Surrogate-model predictions

* I4/mmm Li2CN2(101) on P21/c HfO2(10-1): ML-predicted r2SCAN+rVV10 work of interfacial separation 1.09 J/m^2
* YGe(111) grown on PtGe(101): ML-predicted r2SCAN+rVV10 work of interfacial separation 2.41 J/m^2
* TiSb₂(101) grown on Cu₃Ge(100): ML-predicted r2SCAN+rVV10 work of interfacial separation 1.83 J/m^2
* film of Nb(110) on ζ-Fe2N-structured V₂C(110): ML-predicted r2SCAN+rVV10 (remark: this method has passed no lab check, and failed one on pairs that react) work of separation (WoS) 4.46 J/m^2
* LaPt₂(110) grown on Mo₂GaC(10-12): ML-predicted r2SCAN+rVV10 work of interfacial separation 2.67 J/m^2
* MnAs(10-10) grown on NaCl(100): ML-predicted r2SCAN+rVV10 (remark: this method failed a lab check: work of separation) work of interfacial separation 0.23 J/m^2
* Pm-3m ScRh3(110) on R-3m RbNdS2(10-11): ML-predicted r2SCAN+rVV10 (remark: this method failed a lab check: work of separation) work of interfacial separation 1.2 J/m^2
* InS(010) grown on hexagonal Si₃N₄(10-10): ML-predicted r2SCAN+rVV10 work of interfacial separation 1.39 J/m^2
* film of Ni(001) on rhombohedral perovskite-structured LaAlO₃(11−20): ML-predicted r2SCAN+rVV10 (remark: this method failed a lab check: a work of adhesion's change between two substrates) work of separation (WoS) 1.61 J/m^2
* ScB₂(0001) grown on cubic TaN(100): ML-predicted r2SCAN+rVV10 work of interfacial separation 4.62 J/m^2
* Li(100) grown on cubic C(100): ML-predicted r2SCAN+rVV10 (remark: this method failed a lab check: work of separation) work of interfacial separation 3.42 J/m^2
* Ir(100) grown on Ta₃S₂(010): ML-predicted r2SCAN+rVV10 work of interfacial separation 1.78 J/m^2
* WTe₂(001) grown on LaSn₃(110): ML-predicted r2SCAN+rVV10 work of interfacial separation 0.65 J/m^2
* GaAs(100) grown on CaF₂(110): ML-predicted r2SCAN+rVV10 work of interfacial separation 0.63 J/m^2
* P213 PdGa(100) on Fm-3m NaF(100): ML-predicted r2SCAN+rVV10 (remark: this method failed a lab check: work of separation) work of interfacial separation 0.39 J/m^2
* Y₂BiO₂(101) grown on NbPd₃(112): ML-predicted r2SCAN+rVV10 work of interfacial separation 1.93 J/m^2
* I-42d ZnSnP2(110) on Pnma CaZrO3(100): ML-predicted r2SCAN+rVV10 work of interfacial separation 1.31 J/m^2
* Tm(0001) grown on TbZn(110): ML-predicted r2SCAN+rVV10 work of interfacial separation 2.41 J/m^2
* PtSi(101) grown on IrGe(001): ML-predicted r2SCAN+rVV10 work of interfacial separation 2.71 J/m^2
* Fm-3m HoS(100) on R-3m KSmS2(10-14): ML-predicted r2SCAN+rVV10 (remark: this method failed a lab check: work of separation) work of interfacial separation 0.76 J/m^2
* Ti₉Se₂(010) grown on CaMg₂N₂(10-11): ML-predicted r2SCAN+rVV10 (remark: this method failed a lab check: work of separation) work of interfacial separation 1.65 J/m^2
* Cmcm CaPtO3(110) on Fm-3m PbS(110): ML-predicted r2SCAN+rVV10 work of interfacial separation 1.18 J/m^2
* F-43m InSb(110) on F-43m ZnSe(110): ML-predicted r2SCAN+rVV10 work of interfacial separation 0.36 J/m^2
* C2/m SrBi2O4(100) on P21/c As2Se3(010): ML-predicted r2SCAN+rVV10 work of interfacial separation 0.27 J/m^2
* P4/mmm TaRu(101) on Fd-3m LaMg2(110): ML-predicted r2SCAN+rVV10 work of interfacial separation 2.89 J/m^2
* Pnma Sr2Si(010) on R-3m KLaTe2(01-12): ML-predicted r2SCAN+rVV10 work of interfacial separation 0.74 J/m^2
* Ti(0001) grown on ZnCr₂O₄(111): ML-predicted r2SCAN+rVV10 (remark: this method failed a lab check: work of separation) work of interfacial separation 4.07 J/m^2
* LaPb₃(110) grown on Ag₂O(110): ML-predicted r2SCAN+rVV10 (remark: this method failed a lab check: work of separation) work of interfacial separation 3.31 J/m^2
* Tm(0001) grown on Ni₃S₂(10-11): ML-predicted r2SCAN+rVV10 work of interfacial separation 3.52 J/m^2
* NiSb₂(010) grown on InSe(0001) [P6₃/mmc]: ML-predicted r2SCAN+rVV10 (remark: this method failed a lab check: work of separation) work of interfacial separation 0.26 J/m^2
* ZnCr₂O₄(110) grown on NiFe₂O₄(100) [spinel (110)]: ML-predicted r2SCAN+rVV10 work of interfacial separation 3.85 J/m^2
* NbGa₃(101) grown on Nb₃Si₂(100): ML-predicted r2SCAN+rVV10 work of interfacial separation 3.66 J/m^2